Crystal & Symmetry & Method & Largest squared electromechanical coupling coefficient for thickness vibration [%] \\
\hline
Ba2Y2O5 & Ima2 & ML-r²SCAN & 1.26 \\
Ti3Tl2WO9 & P63mc & ML-r²SCAN+U and HSE06 & 11.71 \\
ZnCaSrSb$_2$ & Cmc2$_1$ & ML-r²SCAN & 6.07 \\
BiSb$_2$S$_5$ & C2 & ML-r²SCAN+rVV10 and PBEsol+U & 19.07 \\
BaMnTiO4(OH) & P212121 & ML-r²SCAN+U and HSE06 & 0.00 \\
C19H18O & C2 & ML-r²SCAN & 0.66 \\
NaLi3Ce2Pu2Te2S6 & P1 & ML-r²SCAN+rVV10 and r²SCAN & 0.78 \\
phosphorus pentasulfide & Fdd2 & ML-r²SCAN+rVV10 and r²SCAN & 0.82 \\
Ga$_2$Zn$_3$Te$_6$ & R3 & ML-r²SCAN & 0.15 \\
ScSbO$_4$ & Pnc2 & ML-r²SCAN & 0.96 \\
MgZn3TeS3 & R3m & ML-r²SCAN+rVV10 and r²SCAN & 0.53 \\
V$_2$GaK$_3$O$_8$ & C2 & ML-r²SCAN & 4.06 \\
Ca8MnCuF20 & P21 & ML-r²SCAN+U and HSE06 & 1.00 \\
CsLa(CO$_{3}$)$_{2}$ & Pmc2$_{1}$ & ML-r²SCAN & 0.07 \\
In$_{15}$VSb$_8$P$_8$ & C2 & ML-r²SCAN+rVV10 and r²SCAN & 0.10 \\
Al$_2$MgSe$_4$ & I-4 & ML-r²SCAN+rVV10 and r²SCAN & 0.89 \\
AlBSbAs & R3 & ML-r²SCAN & 0.26 \\
ZnBe2Se3 & R3m & ML-r²SCAN+rVV10 and r²SCAN & 0.34 \\
MgMnSiO$_5$H & P2$_1$2$_1$2$_1$ & ML-r²SCAN+U and HSE06 & 0.03 \\
Ca$_4$Sr$_3$Ba$_2$Sb$_3$P$_3$ & Cmc2$_1$ & ML-r²SCAN+rVV10 and r²SCAN & 0.36 \\
VAg$_3$Se$_2$S$_2$ & C2 & ML-r²SCAN+rVV10 and r²SCAN & 1.63 \\
CuMg2GaSe4 & I-42m & ML-r²SCAN & 0.34 \\
Cd$_{15}$Zn$_4$SrSe$_3$S$_{17}$ & I-42m & ML-r²SCAN+rVV10 and r²SCAN & 1.42 \\
Cs$_2$Ba$_2$C$_3$O$_9$ & I2$_1$3 & ML-r²SCAN & 0.03 \\
SnCdCu$_2$Te$_4$ & I-4 & ML-r²SCAN+rVV10 and r²SCAN & 0.00 \\
Bi$_2$Sb$_3$RhS$_3$ & P1 & ML-r²SCAN & 1.95 \\
MgSr$_2$SbAs & Cmc2$_1$ & ML-r²SCAN+rVV10 and r²SCAN & 1.63 \\
CaP2N4 & Cc & ML-r²SCAN & 12.08 \\
Rb$_2$Ba$_2$C$_3$O$_9$ & I2$_1$3 & ML-r²SCAN & 0.08 \\
TiMgAg$_2$Se$_4$ & I-42m & ML-r²SCAN+rVV10 and r²SCAN & 0.99 \\
Ga4SnTe7 & Pc & ML-r²SCAN+rVV10 and r²SCAN & 0.36 \\
Sn$_4$CaBa$_3$O$_{12}$ & Pm & ML-r²SCAN & 0.07 \\